Predictions of a model fitted to DFT for possibly hypothetical materials.

interface between NiSb and SiGe(110) by ML-r²SCAN -> interface energy per unit area 0.69 J m-2
interface between ZrRuSi and AlAs(001) by ML-r²SCAN -> interface energy per unit area 0.89 J m-2